Machine-learning estimates for known or invented materials (not calculations)

Calculations on ZrI$_{3}$ (zirconium(III) iodide) (space group P6$_{3}$/mcm, no. 193) with ML-PBEsol + spin-orbit coupling yield a phonon-limited resistivity at 300 K of 149 μΩ cm.
With ML-PBEsol + spin-orbit coupling, we obtain for La$_{4}$Bi$_{3}$S (space group Cmmm, no. 65) a phonon-limited resistivity at 300 K of 40 μΩ cm.
With ML-r²SCAN, we obtain for Ti$_{2}$NbRu$_{3}$ (space group P4/mmm, no. 123) a phonon-limited resistivity at 300 K of 19 μΩ cm.
Calculations on LaAuAl (space group P6$_{3}$mc, no. 186) with ML-r²SCAN yield a phonon-limited resistivity at 300 K of 102 μΩ cm.